A fitted model's guesses for known or invented materials

We ran ML-r²SCAN shifted to the HSE06 gap on CaSr3O4 (Cmmm) and found that its ν_d is 38.0. We ran ML-DFT (r2SCAN) on LaBaMg6 (#160) and found that its imaginary part of the interband dielectric function at 0.75 eV is 55. When SrRhAl4 (#51) is calculated with ML-DFT (r2SCAN), the imaginary part of the interband dielectric function at 1.25 eV is 15.5. We ran ML-DFT (r2SCAN) on Ca2NiAl6Si4 (#166) and found that its DOS at the Fermi level (SOC included) is 0.198 per eV per atom. We ran ML-r²SCAN+rVV10 on Bi3SbAs4 (#221) and found that its imaginary part of the dielectric constant at a wavelength of 633 nm is 19.6. When In4Sn3Sb2Se12 (P-1) is calculated with ML-r²SCAN+rVV10 shifted to the HSE06 gap, the n(589 nm) is 4.10. When CaW(PO4)2 (C2/m) is calculated with ML-r²SCAN+U shifted to the HSE06 gap, the birefringence (λ = 589 nm) is 0.095. When Ca2Pt2Cu (Immm) is calculated with ML-DFT (r2SCAN), the imaginary part of the interband dielectric function at 5 eV is 6.14. We ran ML-hybrid DFT (HSE06) on K3As(O2)4 (#121) and found that its index of refraction (n) is 1.520. When CuVSi2O7 (#5) is calculated with ML-r²SCAN+U, the gap to the next-higher conduction band in the same spin channel is 0.14 eV. We ran ML-DFT (r2SCAN) on CaThC4 (#223) and found that its D_calc is 5.59 g/cm3. When Ba2Ta2O7 (#74) is calculated with ML-DFT (r2SCAN), the vibrational free energy at 600 K is -79 meV atom⁻¹. When Sr8V6O19 (#12) is calculated with ML-DFT (r2SCAN), the largest on-site spin moment (sphere-integrated) is 1.22 μ_B. When KFe(HPS3)2 (#186) is calculated with ML-r²SCAN+U and HSE06, the largest shear piezoelectric strain coefficient is 10.3 pC/N. We ran ML-DFT (r2SCAN) on BaY2FeSe5 (I4/mcm) and found that its magnetization is 0.173 T. When Ba42Ca8Ni7Ag2Pd8 (#10) is calculated with ML-DFT (r2SCAN), the transport spin polarization P_t is -4 %. When Ga3SnB2O5F7 (#11) is calculated with ML-r²SCAN+rVV10, the predicted slope of E_g versus the natural logarithm of volume is -0.21 eV. When Ti6MnMoC8 (#221) is calculated with ML-DFT (r2SCAN), the imaginary part of the interband dielectric function at 1.25 eV is 19.6. We ran ML-DFT (r2SCAN) on Zn6GaGe (#187) and found that its elastic tensor component C33 is 121 GPa. When WMo2Se2S4 (#187) is calculated with ML-r²SCAN+rVV10 shifted to the HSE06 gap, the real part of the refractive index at 589 nm with the electric field perpendicular to c is 4.81. We ran ML-r²SCAN with HSE06 band edges on Sn_Bi in Bi2S6O21 (#2) (optimal growth conditions for forming the defect) (remark: further charges may be stable) and found that its E_f(q = -1, E_F = E_VBM) is 3.82 eV. When ScHfSn2 (#123) is calculated with ML-DFT (r2SCAN), the solar-weighted absorptance of an optically thick sample is 43.5 %. We ran ML-hybrid DFT (HSE06) on BaFe2(As2O7)2 (#2) and found that its clamped-ion polarisability is 29.5 Å³ per formula unit. We ran ML-r²SCAN+rVV10 on C11H11ClN2O2 (#2) and found that its SOC-corrected cohesive energy is 4.90 eV/atom.